Output of a DFT surrogate for possibly hypothetical materials:

Within ML-r2SCAN+rVV10, Y12Mn2Te2PdRu (space group Pnnm) is found to have a cohesive energy of 4.71 eV atom⁻¹.